# ML estimates

When a N<sub>Se</sub> center in Cu<sub>2</sub>HgSiTe<sub>2</sub>Se<sub>2</sub> (C2) (in the growth that favours it most) is calculated with ML-r2SCAN+rVV10 with HSE06 band edges (remark: further charges may be stable), the E<sub>form</sub> (E<sub>F</sub> at midgap) is 2.98 eV.
We ran ML-r2SCAN+rVV10 on Al<sub>27.7</sub>Zr<sub>8</sub>Ti<sub>2.3</sub>O<sub>62</sub> glass (remark: a learned potential made the glass) and found that its mass density is 3.81 g/cm³.
When SmBaSiSb (Cmm2) is calculated with ML-r2SCAN+rVV10, the E<sub>f</sub> is -0.95 eV per atom.
We ran ML-r²SCAN on the orthorhombic Co$_2$Fe$_{13}$Ga$_4$Al$_9$Sm (101) surface (No. 59) and found that its γ<sub>surf</sub> is 1.84 J/m².
We ran ML-r2SCAN+rVV10 with HSE06 band edges on a V<sub>Mg</sub> center in LiMgAlS<sub>3</sub> (Cc) (in the growth that favours it most) (remark: further charges may be stable) and found that its E<sub>form</sub> (E<sub>F</sub> at midgap) is 1.42 eV.
We ran ML-DD-RSH-CAM on a F<sub>Se</sub> center in Cd<sub>2</sub>OSe (I-42d) (remark: further charges may be stable) and found that its (+/0) thermodynamic transition level above the valence band edge is 1.14 eV.
We ran ML-r²SCAN on DyZr2VB8 (Pc) and found that its room-temperature resistivity is 16.8 uOhm cm.
When TlLa<sub>4</sub>GaTe<sub>4</sub> (P2/m) is calculated with ML-r2SCAN+rVV10, the bulk modulus is 48.5 GPa.
When a Cr<sub>Hf</sub> center in Hf<sub>3</sub>GeO<sub>8</sub> (I-42m) is calculated with ML-r2SCAN with HSE06 band edges (remark: further charges may be stable), the acceptor ionization energy (0/-) is 2.37 eV.
We ran ML-r²SCAN on VAu2 on β-Ga2O3(100) and found that its interface energy is 0.70 J/m².
We ran ML-r²SCAN on Mo3Si on GaP(001) and found that its interface energy is 1.27 J/m².
When an O<sub>N</sub> center in Mg<sub>2</sub>GaPN<sub>4</sub> (Pmn2<sub>1</sub>) (in the growth that favours it most) is calculated with ML-r2SCAN with HSE06 band edges (remark: further charges may be stable), the E<sub>form</sub> (E<sub>F</sub> at midgap) is 0.97 eV.
We ran ML-r2SCAN+D3 on amorphous Ge22Al10As12Te45S11 (remark: a learned potential made the glass) and found that its E<sub>form</sub> is -0.12 eV per atom.
When Ru<sub>5</sub>Si<sub>3</sub> (100) (Pbam) deposited on cuprous oxide (110) (Pn-3m) is calculated with ML-r2SCAN+rVV10 with HSE06 band edges (remark: this method failed a lab check), the Φ<sub>Bn</sub> is 0.97 eV.
We ran ML-PBEsol with spin–orbit coupling on Ca<sub>2</sub>Sc<sub>8</sub>Ni<sub>5</sub>Rh<sub>5</sub> (P4/mmm) and found that its room-temperature resistivity is 13.6 uOhm cm.
We ran ML-r²SCAN on Zr<sub>6</sub>PtSi<sub>2</sub> (P-62m) and found that its bulk modulus is 132 GPa.
We ran ML-r2SCAN+rVV10 on titanium nitride (110)/antimony telluride monolayer and found that its unrelaxed separation energy per unit area is 1.62 J/m².
We ran ML-r2SCAN+rVV10 with HSE06 band edges on a strontium cyanamide (11-20) (R-3m)/Sb<sub>2</sub>Te<sub>2</sub>Se (0001) (R-3m) heterostructure and found that its valence band step from Sb<sub>2</sub>Te<sub>2</sub>Se to SrCN<sub>2</sub> is -0.46 eV.
When a V<sub>Zn</sub><sup>×</sup> center in ordered Mg<sub>0.5</sub>Zn<sub>0.5</sub>GeAs<sub>2</sub> (I-4) (Zn-rich) is calculated with ML-r²SCAN, the formation energy E<sub>f</sub> is 2.50 eV.
When MnPd<sub>5</sub>Al<sub>2</sub> (I4/mmm) is calculated with ML-r²SCAN, the rigidity modulus is 65 GPa.
When the (21-34) facet of TiV<sub>3</sub>O<sub>6</sub> (R-3) is calculated with ML-r²SCAN, the VBM depth below vacuum is 3.85 eV.
When the (10-10) facet of ordered AgGa<sub>0.5</sub>Al<sub>0.5</sub>O<sub>2</sub> (P-3m1) is calculated with an ML model of the study of adsorption in HSE06 (starting from r2SCAN's structures), the HSE06 adsorption energy of F is 1.42 eV.
We ran ML-r²SCAN on the (211) facet of aluminum phosphate (I-43m) and found that its VBM depth below vacuum is 7.70 eV.
We ran ML-PBEsol on AlV14Zn (I4/mmm) and found that its bulk modulus is 184 GPa.
When trivanadium silicide on InGaP<sub>2</sub> (110) is calculated with ML-r²SCAN, the interface energy is 0.52 J/m².
We ran ML-r2SCAN+rVV10 on Te<sub>22.3</sub>Si<sub>11</sub>O<sub>66.7</sub> glass (remark: a learned potential made the glass) and found that its modulus of elasticity in tension is 50.4 GPa.
When the (010) surface of Ta4Nb5FeCu2Pd7 (P-1) is calculated with ML-r²SCAN, the work function φ is 4.49 eV.
When AgCuNiHfO<sub>4</sub> (P2/m) is calculated with ML-r²SCAN, the rigidity modulus is 37.5 GPa.
When a H<sub>i</sub> center in PdPtS<sub>2</sub> (P4<sub>2</sub>/m) is calculated with an ML model of the study of a defect (r2SCAN+rVV10, against HSE06's band edges) (remark: further charges may be stable), the defect formation energy at mid-gap under the most favorable growth conditions is 0.55 eV.
We ran ML-r2SCAN+rVV10 with HSE06 band edges on titanium digermanide (010) (Fddd) deposited on Sr<sub>2</sub>GeSe<sub>4</sub> (100) (Ama2) (remark: this method failed a lab check) and found that its Φ<sub>Bn</sub> is 0.76 eV.
We ran ML-HSE06 on Al on Mg's site in MgSnO3 (R3c) (remark: further charges may be stable) and found that its (+/0) thermodynamic transition level above the valence band edge is 4.11 eV.
We ran ML-r²SCAN on BaCu<sub>6</sub>Ag<sub>2</sub>Ge<sub>8</sub>S<sub>3</sub> (P1) and found that its ħω_p is 2.12 eV.